Surrogate-model predictions

crystal  symmetry  system  method  migration barrier [eV]
SiC  P63mc  La migration by the vacancy mechanism, 4H, on Si's site, paired with a vacancy of Si, charge -2  ML-predicted r2SCAN  3.65
diamond-cubic Si  Fd-3m, no. 227  Zn<sub>i</sub> migration, +1 charge state  estimated r2SCAN  0.46